Estimated by a model fitted to DFT

With ML-predicted r2SCAN+rVV10, we obtain for Fm-3m Ir2P(111) on Fm-3m K2Se(111) (remark: this method failed a lab check: work of separation) an ideal work of separation of 0.6 J/m^2. With ML-predicted r2SCAN+rVV10, we obtain for R-3m KDyS2(10-11) covered by Fd-3m LiGa(111) (remark: this method failed a lab check: work of separation) an ideal work of separation of 0.8 J/m^2.